| Formula | Symmetry | System | Theory | Remark | Result |
|---|---|---|---|---|---|
| Pd2PtZn4 | Cmmm | (010) surface | ML-DFT-r2SCAN | - | surface energy per unit area 1.22 J/m² |
| MoTa2C3 | R3m | - | ML-DFT-r2SCAN | - | shear modulus μ 219 GPa |
| Ni2TcO4 | I4/mmm | - | ML-DFT-r2SCAN | - | formation energy per atom -1.27 eV/atom |
| Mg4VIn3Cu15Rh5 | P31m | - | ML-DFT-r2SCAN | - | shear modulus μ 47.0 GPa |
| Sn5Sb2 | R-3m | - | ML-DFT-r2SCAN | - | intraband plasma frequency 7.70 eV |
| Ag2Cu2O3(112) slab | I41/amd | - | ML-DFT-r2SCAN | - | surface energy per unit area 0.89 J/m² |
| Cs2PdBrCl3 | Amm2 | - | ML-r2SCAN+rVV10 | - | estimated Eg 1.74 eV |
| KAuO2(001) (Pmmm) on GaAs(110) (F-43m), coincidence cell 3 | - | - | ML-r2SCAN+rVV10 with HSE06 band edges | - | valence band offset ΔEv (positive if lower in the substrate) 0.44 eV |
| Sc3ZrN3 | Cm | - | ML-DFT-r2SCAN | - | shear modulus μ 120 GPa |
| BaMoO3(100) (Pm-3m)/SnO2(100) (P42/mnm) | - | - | ML-r2SCAN+rVV10 with HSE06 band edges | this method failed a lab check | ΦBn -0.39 eV |
| amorphous Ta78Mo22 oxide | - | - | ML-r2SCAN+rVV10 | a learned potential made the glass | elastic modulus (E) 79 GPa |
| junction between Si0.15625Ge0.84375 and Al0.375Ga0.625As0.3125Sb0.6875 on a (110) InP substrate | - | - | ML-HSE06 with spin–orbit coupling | this method failed a lab check | conduction band offset ΔEc (positive if lower in the first layer) 0.76 eV |
| Sr4SnS2 | Pnma | - | ML-r2SCAN+rVV10 | - | estimated Eg 0.27 eV |
| LuSi on an AlN(0001) substrate | - | - | ML-DFT-r2SCAN | - | specific interface energy γi 1.83 J/m² |
| Os3Te2Se4 | Pbca | - | ML-DFT-HSE06 | - | estimated Eg 0.64 eV |
| SrPt(BO3)2 | R-3 | - | ML-DFT-r2SCAN | - | effective mass of a hole (m*h) 2.69 m_e |